Surrogate-model predictions

- rhombohedral Pt3Te4(0001) on orthorhombic PbBr2(001): ML-estimated r2SCAN+rVV10 (remark: this method failed a lab check: work of separation) work of separation 0.26 J/m²
- TaN(11-20) [P-62m] on L21 Co2MnGe(100): ML-estimated r2SCAN+rVV10 work of separation 3.16 J/m²
- W(110) on SrF2(111) (fluorite structure): ML-estimated r2SCAN+rVV10 (remark: this method failed a lab check: a work of adhesion's change between two substrates) work of separation 0.62 J/m²
- P4/mmm FePt(100) on Fm-3m RbI(110): ML-estimated r2SCAN+rVV10 (remark: this method failed a lab check: work of separation) work of separation 0.54 J/m²